ML estimates for known or invented materials (not first-principles results)

Calculations on a MoTe$_{2}$ monolayer channel with an a-Al$_{0.8}$La$_{0.2}$O$_{1.5}$ dielectric with ML-r2SCAN with hybrid band edges (remark: a learned potential made the glass; this method failed a lab check) yield a conduction band discontinuity (barrier for electrons) of 2.1 eV.
Calculations on a neutral Co vacancy in SrCoP$_{2}$O$_{7}$ (space group P$\bar{1}$, triclinic) (under cobalt-rich conditions) with ML-r2SCAN+U yield an E$_{form}$ of 5.2 eV.
Calculations on GaPTeS glass (atomic ratio Ga:P:Te:S = 41:13:14:32) with ML-r2SCAN with HSE06's shift (remark: a learned potential made the glass; this method failed a lab check) yield a predicted E$_{g}$ (Tauc) of 1.4 eV.
Calculations on a neutral Co vacancy in CoRh2Pt (space group I-4m2) (Co-rich) with ML-DFT-r2SCAN yield an E$_{form}$ of 1.6 eV.
With ML-DFT-r2SCAN, we obtain for Nb2Pt (space group C2/m) an ω$_{p}$ of 4.9 eV.
With ML-DFT-r2SCAN, we obtain for TaNiRuZn (space group I-4m2) a modulus of rigidity of 84 GPa.
Calculations on the Li$_{3}$ScCl$_{6}$ (001) surface (space group C2, monoclinic) with ML-DFT-r2SCAN yield a γ$_{surf}$ of 0.1 J/m2.
Calculations on indium in copper at 850 K with ML-DFT-r2SCAN yield a free energy of solute segregation to grain boundaries of -0.5 eV.